Predictions of a model fitted to DFT for real and hypothetical materials (not calculations).

Crystal  Functional  Remark  Work of separation [J/m²]
AgMg(110) on Mo2N(100) (anti-anatase structure)  ML-r2SCAN+rVV10  this method failed a lab check  2.29
Na(110) in contact with Nb$_2$C(01$\bar{1}$2)  ML-r2SCAN+rVV10  this method failed a lab check  1.26
Ta(110) in contact with CoSi$_2$(110)  ML-r2SCAN+rVV10  this method failed a lab check  4.74
Pt(001) in contact with Zr-terminated Zr$_2$SnC(0001)  ML-r2SCAN+rVV10  this method failed a lab check  6.10
Pb(111) on B-ended NbB2(0001) (aluminium diboride structure)  ML-r2SCAN+rVV10  this method failed a lab check  1.58
Cu(111) in contact with Li$_3$PO$_4$(010)  ML-r2SCAN+rVV10  this method failed a lab check  0.58
Ag(001) on Ga2O3(01−12) (corundum structure)  ML-r2SCAN+rVV10  this method failed a lab check  1.08
Cu$_3$Au(111) in contact with RuO$_2$(110)  ML-r2SCAN+rVV10  this method failed a lab check  1.78
CuPd(110) in contact with Ta$_3$N$_5$(011)  ML-r2SCAN+rVV10  this method failed a lab check  1.74
Ga(010) on YF3(010) (β-YF3 structure)  ML-r2SCAN+rVV10  this method failed a lab check  0.24
Os(0001) in contact with AlN(11$\bar{2}$0)  ML-r2SCAN+rVV10  this method failed a lab check  2.43
Au(111) in contact with ThO$_2$(111)  ML-r2SCAN+rVV10  this method failed a lab check  0.76